Surrogate-model predictions

1. film of Ca (111) on Li2SiO3 (100): estimated r2SCAN+rVV10 (remark: this method failed a lab check: a work of adhesion's change between two substrates) ideal work of separation 0.56 J m-2